compound & functional & remark & work of separation [J/m²] \\
\hline
K(110)/SiO2(0001) (quartz structure) interface & ML-r2SCAN+rVV10 & this method failed a lab check & 0.19 \\